Estimated by a model fitted to DFT

Formula; Method; Work of separation [J/m²]
cubic LaMg (100)/tetragonal Hf₃Si₂ (100) interface; ML-estimated r²SCAN+rVV10; 2.4